Machine-learning estimates.

## RhPd₇Cu₄ [P1̄, No. 2]
ML-DFT (r2SCAN) results
estimated band gap: 0.0 eV